Machine-learning estimates, not calculations

ML-predicted r²SCAN+rVV10 predicts that the hexagonal Hf₅Si₃(10-10)/half-Heusler YPtSb(110) interface (remark: this method failed a lab check: work of separation) has an ideal work of separation of 2.9 J m-2.
ML-predicted r²SCAN+rVV10 gives the B2 YAg(110)/hexagonal Ti(10-10) interface an ideal work of separation of 2.9 J m-2.
ML-predicted r²SCAN+rVV10 predicts that the monoclinic Te₂O₅(001)/rhombohedral NaInSe₂(11-20) interface has an ideal work of separation of 0.7 J m-2.
ML-predicted r²SCAN+rVV10 predicts that Im-3m V(100) on I-42d CdSnAs2(110) (remark: this method failed a lab check: work of separation) has an ideal work of separation of 2.9 J m-2.
ML-predicted r²SCAN+rVV10 predicts that the hexagonal YGa₂(10-11)/hexagonal Sc₅Si₃(10-10) interface has an ideal work of separation of 2.4 J m-2.
ML-predicted r²SCAN+rVV10 predicts that P63/mmc Cd(0001) on P63/mmc Tm(0001) has an ideal work of separation of 2.1 J m-2.
ML-predicted r²SCAN+rVV10 gives P42/mnm NiF2(110) on Fm-3m KBr(110) an ideal work of separation of 0.7 J m-2.
ML-predicted r²SCAN+rVV10 predicts that the cubic CsF(100)/rock-salt KI(110) interface has an ideal work of separation of 0.2 J m-2.
ML-predicted r²SCAN+rVV10 gives the cubic ZrMo₂(111)/D0a TaNi₃(010) interface an ideal work of separation of 5.4 J m-2.
ML-predicted r²SCAN+rVV10 predicts that P4/mmm CoPt(100) on P42/mnm Ti2N(210) has an ideal work of separation of 4.6 J m-2.
ML-predicted r²SCAN+rVV10 predicts that CoAl(110) on NiSi2(111) (fluorite structure) (remark: this method has passed no lab check, and failed one on pairs that react) has an ideal work of separation of 3.1 J m-2.
ML-predicted r²SCAN+rVV10 gives the tetragonal CuAl₂(110)/B2 VTc(110) interface an ideal work of separation of 3.8 J m-2.
ML-predicted r²SCAN+rVV10 gives the tetragonal AlGaAs₂(100) [zincblende (110)]/cubic Ag₂O(110) interface an ideal work of separation of 2.1 J m-2.
ML-predicted r²SCAN+rVV10 predicts that Fm-3m KF(100) on R-3m B6O(01-12) has an ideal work of separation of 0.9 J m-2.
ML-predicted r²SCAN+rVV10 predicts that the hexagonal C(0001)/rhombohedral SnSb₂Te₄(0001) interface (remark: this method failed a lab check: work of separation) has an ideal work of separation of 0.3 J m-2.
ML-predicted r²SCAN+rVV10 gives P63/mmc Re(0001) on Pm-3m PdCu3(110) an ideal work of separation of 3.7 J m-2.